Predictions of a model fitted to DFT for materials that may not exist (not first-principles results).

IrIn2 (space group I4/mmm, no. 139)
functional: ML-r2SCAN meta-GGA
G: 48 GPa